Surrogate-model predictions

1. monoclinic HfO2, In_Hf-Mo_Hf complex: surrogate HSE06 charge-conserving binding energy for In_Hf(-1) + Mo_Hf(-1) → In_Hf–Mo_Hf(-2) -0.17 eV